Estimates, from a fitted model

ML-estimated band gap [electronvolts]
RbInTe2 = 1.9
Cu3PO4 = 2.4
Al1.9Ga0.1O3 = 8.3
KZn2BiCl2O3 = 3.9
In0.5Bi0.5TeBr (P3m1) = 1.2
TlFe0.61Se0.39I3 = 1.4
Ba5Dy8Be4O21 = 5.4
Y0.97Sc0.03H3 = 2.6